Machine-learning estimates, not calculations

Calculations on the As–N complex (As_Si–N_i) in quartz (silica) (#154) with ML-HSE yield a binding energy (positive if they attract) (As_Si(+1) + N_i(+1) → As_Si–N_i(+2)) of -1.5 eV.